Estimated by a model fitted to DFT

When Zr interstitial migration in InP (charge state +2) is calculated with estimated DFT (r2SCAN), the migration barrier is 1.5 eV. When Ba migration by the interstitial mechanism in ZnS (space group F-43m) (zinc-blende, charge +2) is calculated with ML-hybrid DFT (HSE06), the migration barrier is 0.97 eV. When Ag interstitial migration in AlN (charge state +2) is calculated with ML-estimated DFT (r2SCAN), the migration barrier is 1 eV. When vanadium migration by the interstitial mechanism in SiC (space group F-43m) (3C, charge +3) is calculated with ML-estimated DFT (r2SCAN), the migration barrier is 2.89 eV. We ran surrogate hybrid DFT (HSE06) on Fe interstitial migration in θ-Al₂O₃ (charge state +2) and found that its migration barrier is 0.55 eV. We ran ML-predicted DFT (r2SCAN) on Mo interstitial migration in monoclinic O₂Zr (charge state +3) and found that its migration barrier is 2.44 eV. We ran estimated DFT (r2SCAN) on vacancy-assisted diffusion of substitutional Ba on Be sites in wurtzite BeO (charge state -2) and found that its migration barrier is 2.6 eV. We ran estimated DFT (r2SCAN) on vacancy-assisted diffusion of substitutional Nb on Zn sites in SeZn (charge state +1) and found that its migration barrier is 1.7 eV. When vacancy-assisted diffusion of substitutional Hf on Si sites in Si (charge state -2) is calculated with ML-hybrid DFT (HSE06), the migration barrier is 2.34 eV. When Br interstitial migration in rutile O₂Sn (charge state +1) is calculated with ML-predicted hybrid DFT (HSE06), the migration barrier is 0.57 eV. When Na migration by the interstitial mechanism in LiTaO3 (space group R3c) (rhombohedral, charge +1) is calculated with ML-DFT (r2SCAN), the migration barrier is 1.71 eV. When vacancy-assisted diffusion of substitutional F on As sites in AlAs (charge state -1) is calculated with ML-DFT (r2SCAN), the migration barrier is 2.59 eV.